Q: What does ML-r²SCAN with HSE06 band edges give for an Au₂Bi contact to 6H-SiC(0001̄) (remark: this method failed a lab check)?
A: The φ_Bn is 1.11 eV.

Q: What does ML-r²SCAN with HSE06 band edges give for a CoSn₂ contact to SiGe(110) (remark: this method failed a lab check)?
A: The φ_Bn is 0.76 eV.

Q: What does ML-r²SCAN with HSE06 band edges give for a Zr₂Ni contact to ZnSe(110) (remark: this method failed a lab check)?
A: The φ_Bn is 0.55 eV.

Task: estimate the ML-r²SCAN with HSE06 band edges result for a EuSi₂ contact to Si(111), with segregated Zn (remark: this method failed a lab check).
Answer: φ_Bn 0.58 eV

Task: estimate the ML-r²SCAN with HSE06 band edges result for a Ni₂In₃ contact to ZnTe(001) (remark: this method failed a lab check).
Answer: φ_Bn 1.18 eV

Q: What does ML-r²SCAN with HSE06 band edges give for an Au₅Sn contact to 3C-SiC(001) (remark: this method failed a lab check)?
A: The φ_Bn is 0.33 eV.

Q: What does ML-r²SCAN with HSE06 band edges give for a PdTe contact to diamond(111) (remark: this method failed a lab check)?
A: The φ_Bn is 4.01 eV.

Q: What does ML-r²SCAN with HSE06 band edges give for Ta3Sb on SiGe(110) (remark: this method failed a lab check)?
A: The φ_Bn is 0.61 eV.

Q: What does ML-r²SCAN with HSE06 band edges give for Mo3Ga on β-Ga2O3(001) (remark: this method failed a lab check)?
A: The φ_Bn is 0.62 eV.

Q: What does ML-r²SCAN with HSE06 band edges give for a WB₂ contact to diamond(111) (remark: this method failed a lab check)?
A: The φ_Bn is 4.57 eV.

Task: estimate the ML-r²SCAN with HSE06 band edges result for HfW2 on N-terminated diamond(110) (remark: this method failed a lab check).
Answer: φ_Bn 2.83 eV

Task: estimate the ML-r²SCAN with HSE06 band edges result for a Ti₂Ga contact to CdSe(101̄0) (remark: this method failed a lab check).
Answer: φ_Bn -0.24 eV